ML estimates for possibly hypothetical materials (not calculations)

ML-r²SCAN+U shifted to the HSE06 gap predicts that orthorhombic TlTcCl4 (thallium technetium chloride) in Pbcm has a direct-transition absorption onset at α = 1 × 10⁴ cm⁻¹ of 2.03 eV.
ML-r²SCAN+rVV10 shifted to the HSE06 gap predicts that monoclinic Ba2SrPbSe4 (barium strontium lead selenide) in P2/m has a direct-transition absorption onset at α = 1 × 10⁴ cm⁻¹ of 3.04 eV.
ML-r²SCAN+rVV10 shifted to the HSE06 gap predicts that C12H9BrN2O4 in P-1 has a direct-transition absorption onset at α = 1 × 10⁴ cm⁻¹ of 3.20 eV.
ML-r²SCAN+rVV10 shifted to the HSE06 gap predicts that hexagonal K3BSe3 in P63/m has a direct-transition absorption onset at α = 1 × 10⁴ cm⁻¹ of 3.51 eV.